ML-r2SCAN+U gives NbIrF₆ (I4/mmm) a rate of change of the band gap with pressure of 0 meV/GPa.